Machine-learned estimates follow: all values approximate what the named method would give, and none is a calculation or measurement. Some random noise has been added.

For an interstitial Na atom at the Si(001) face beneath a layer of amorphous Ta0.6Si0.4O2.3 (remark: an idealized interface; a learned potential made the glass), the interface segregation energy at the estimated r2SCAN level of theory is -3.0 eV.
Estimated r2SCAN predicts the segregation energy (energy change on moving the dopant from inside the semiconductor to its most stable interface site) for interstitial Mn at the plane of contact between ZrGe2 (C49) and Si(001) (remark: an idealized interface) to be about -2.1 eV.
For a single Mn interstitial sitting between the amorphous Ti0.6Zn0.4O1.6 film and the SiGe(001) surface (remark: an idealized interface; a learned potential made the glass), the segregation energy (dopant energy at the best interface site minus that inside the semiconductor) expected from estimated r2SCAN is -1.0 eV.
The estimated r2SCAN result for the dopant segregation energy (positive if the dopant prefers the semiconductor interior to every interface site) of the Mg-on-Si substitution located at the Si(110)/TaGe2 (CrSi2 type) boundary (remark: an idealized interface) is -3.5 eV.
The interfacial dopant segregation energy that estimated r2SCAN assigns to the Au interstitial at the interface that Si(111) forms with LaRh3 (relaxed from COD 1539391) (remark: an idealized interface) is -2.9 eV.
Next is an interface between Ta2Co and Si(001) containing a single Cu interstitial (remark: an idealized interface), where estimated r2SCAN puts the best-site segregation energy (interface minus semiconductor interior) at about -1.81 eV.
Question: For the C interstitial at the interface that Si(001) forms with ZrNi2Si2 (remark: an idealized interface), what is the interface segregation energy (referenced to the dopant inside the semiconductor, negative if the best interface site attracts it) in estimated r2SCAN? Answer: about -2.05 eV.
We consider one vanadium atom in an interstitial position at the interface of amorphous Y0.8Ta0.2O1.7 on SiGe3(001) (remark: an idealized interface; a learned potential made the glass), for which the estimated r2SCAN interface segregation energy is -2.26 eV.
Property: bulk-to-interface segregation energy; system: Ga substituting for Si at the interface of Al on SiGe(110) (remark: an idealized interface); estimated r2SCAN value: about -0.5 eV.
What does estimated r2SCAN give for the dopant segregation energy (best interface site relative to the semiconductor interior, negative if the interface is preferred) of a single Co interstitial at the junction of Pd (fcc) and Si(110) (remark: an idealized interface)? about -1.7 eV.
For substitutional C on the Ge site where Ti meets Ge(001) (remark: an idealized interface), estimated r2SCAN gives the interfacial dopant segregation energy as -3.0 eV.
